Neural-network predictions for real and hypothetical materials (not calculations).

We ran ML-r²SCAN+rVV10 on Cr(110) deposited on V₂C(111) (remark: this method failed a lab check) and found that its work of separation W_sep is 3.8 J/m^2.